ML-r2SCAN gives SnWO5 (No. 82) (remark: without LO-TO splitting) a highest zone-center phonon frequency of 951 cm⁻¹. ML-r2SCAN predicts that Ba2LuAsO6 (Fm-3m) (remark: without LO-TO splitting) has a highest zone-center phonon frequency of 731 cm⁻¹. ML-r²SCAN+rVV10 gives Zn7SiSn7Te21S (No. 160) (remark: without LO-TO splitting) a highest zone-center phonon frequency of 317 cm⁻¹. ML-r2SCAN gives Mg2GeO4 (No. 12) (remark: without LO-TO splitting) a highest zone-center phonon frequency of 741 cm⁻¹. ML-r2SCAN predicts that Ca3Al3ZnGeN7 (No. 2) (remark: without LO-TO splitting) has a highest zone-center phonon frequency of 810 cm⁻¹. ML-r²SCANh predicts that Na2Mo2O7 (No. 5) (remark: without LO-TO splitting) has a highest zone-center phonon frequency of 971 cm⁻¹. ML-r2SCAN gives Fr3LiF4 (No. 18) (remark: without LO-TO splitting) a highest zone-center phonon frequency of 487 cm⁻¹. ML-r2SCAN predicts that La2AsCrS6 (P-4) (remark: without LO-TO splitting) has a highest zone-center phonon frequency of 373 cm⁻¹.